# Machine-learning estimates for materials that may not exist

Crystal & Symmetry & Functional & Ideal PCE at 0.5 μm absorber thickness (direct transitions only) [%] \\
\hline
monoclinic B2 K2 O10 Sc2 Te1 & No. 14 & ML-r2SCAN shifted to the HSE06 gap & 0 \\